Surrogate-model predictions

monoclinic HfO₂, beryllium–tantalum defect pair (Beᵢ–Ta(Hf)) by ML-HSE06 -> complex binding energy (Ta(Hf)• + Beᵢ× → (Ta(Hf)–Beᵢ)•, positive = bound) 0.37 eV